Values estimated by a neural network for real and hypothetical materials (not first-principles results).

Au1 Ho2 In3 (space group P3m1) / ML-r2SCAN / permittivity at 633 nm (ε2): 33.9
Ir2 La8 Pt3 (space group C2/m) / ML-r2SCAN / permittivity at 633 nm (ε2): 11.2